# Properties predicted by machine learning for possibly hypothetical materials (not calculations)

monolayer WSi2N4 on Ni(111)
functional: ML-r2SCAN+rVV10
unrelaxed work of separation: 0.51 J/m²